## monolayer HfS2 on a NbN (100) electrode
ML-r²SCAN+rVV10 with HSE06 band edges results
remark: this method failed a lab check
electron barrier: 0.25 eV

## MoRu2 (Pnma), (113) surface
ML-DFT (r2SCAN) results
work function: 4.69 eV

## amorphous Ca0.6Si0.4O1.4 on 4H-SiC
ML-r²SCAN with hybrid band edges results
remark: a learned potential made the glass; this method failed a lab check
electron barrier: 1.03 eV

## Si0.8125Ge0.1875/Si0.34375Ge0.65625 on GaAs0.75Sb0.25(001)
ML-HSE06+SOC results
remark: this method failed a lab check
electron barrier from the first layer into the second: 0.39 eV

## crystalline Ni3Al/a-Al2O3
ML-DFT (r2SCAN) results
remark: a learned potential made the glass; this method failed a lab check
effective work function: 4.62 eV

## In0.0625Al0.75Ga0.1875As0.5625P0.4375/Cd0.625Mg0.375Se on GaAs(001)
ML-HSE06+SOC results
remark: this method failed a lab check
electron barrier from the first layer into the second: -0.47 eV

## glassy silicon aluminum oxynitride (Al/(Si+Al) = 0.26, N/(N+O) = 0.23)
ML-DFT (r2SCAN) results
remark: a learned potential made the glass
static dielectric constant: 5.79

## Mn2TiSi (P4/mmm)
ML-DFT (r2SCAN) results
estimated band gap: 0.00 eV

## Tl3Cu on amorphous HfO2 with 4.5 O/nm² between them
ML-DFT (r2SCAN) results
remark: a learned potential made the glass; this method failed a lab check
effective work function: 4.89 eV

## CuAuGa2S4 (I-4)
ML-PBEsol+U, on the structure from r²SCAN+rVV10 results
electronic permittivity: 8.8

## BaHfZn5O8 (P-1)
ML-hybrid DFT (HSE06) results
estimated band gap: 3.63 eV

## NaCrV4O12 (P-1)
ML-r²SCAN+U results
bulk modulus: 63 GPa

## KTi2SbO6 (Fmmm), (111) surface
ML-DFT (r2SCAN) results
surface energy: 0.50 J/m2

## I-42d AgGaTe2(110) on R-3 La4Ti3O12(0001)
ML-r²SCAN+rVV10 with HSE06 band edges results
valence offset (film less substrate): 2.53 eV

## P2_1/m HfSe3 (10-1)/P6_3mc BeO (10-10)
ML-r²SCAN+rVV10 with HSE06 band edges results
valence offset (film less substrate): 3.48 eV

## glassy Ta0.47Zr0.32Ti0.21O2.23
ML-DFT (r2SCAN) results
remark: a learned potential made the glass
static dielectric constant: 21.8

## LiGe5Sn3 (Pmmm)
ML-DFT (r2SCAN) results
shear modulus: 32.4 GPa

## Al2Nb4O13 (P-1)
ML-DFT (r2SCAN) results
estimated band gap: 3.15 eV

## Ag2VCrF6 (C2/m)
ML-DFT (r2SCAN) results
static dielectric constant: 8.7

## monolayer MoSi2N4 on Td-WTe2
ML-r²SCAN+rVV10 with HSE06 band edges results
remark: this method failed a lab check
electron barrier: 0.95 eV

## Ni5AlGaTe2 (I-4m2)
ML-DFT (r2SCAN) results
shear modulus: 32.1 GPa

## Tl2Si6Sn2Pd4Rh3 (Pmm2), (021) surface
an ML model of the study of adsorption in HSE06 (starting from r²SCAN's structures) results
adsorption energy of H by HSE06: -0.43 eV

## LiLaYIn4Pd (P4/mmm)
ML-DFT (r2SCAN) results
formation energy: -0.64 eV/atom

## Ni2ScCoO6 (R-3)
ML-hybrid DFT (HSE06) results
estimated band gap: 1.93 eV

## monolayer TiS3 on a Zn (10-10) electrode
ML-r²SCAN+rVV10 with HSE06 band edges results
remark: this method failed a lab check
electron barrier: 0.21 eV

## Mn (P63/mmc), (10-12) surface
ML-DFT (r2SCAN) results
work function: 4.06 eV

## glassy germanium-silicon-hydrogen (64 at.% Ge, 29 at.% Si and 7 at.% H, mass density 2.212 g cm⁻³)
ML-r²SCAN+rVV10 results
remark: a learned potential made the glass
Young's modulus: 97 GPa

## Li4Sc3Zr7Ir8Ge3Sn6Sb4 (Cm)
ML-DFT (r2SCAN) results
static dielectric constant: 25.6

## C2H2Cl2N2SnS2 (P2_12_12_1)
ML-r²SCAN+rVV10 results
estimated band gap: 2.88 eV

## LaBiTe3 (Cmcm)
ML-r²SCAN+rVV10 results
hole mass: 0.49 m_e

## Rb3Bi(AsO4)2 (P-3m1)
ML-DFT (r2SCAN) results
bulk modulus: 51.8 GPa

## Ba4Rh (P2/m), (101) surface
ML-DFT (r2SCAN) results
work function: 2.28 eV